Estimated by a model fitted to DFT

zinc-blende InP (space group F-43m), complex of a chromium atom at an interstitial site and a fluorine interstitial
functional: ML-HSE06
binding energy (positive if they attract) (between neutral defects): 1.5 eV

4H-SiC (space group P63mc), substitutional Ti on the Si site immediately neighbouring substitutional Ca on the C site
functional: ML-estimated HSE06
binding energy for E_F pinned at mid-gap: 1.26 eV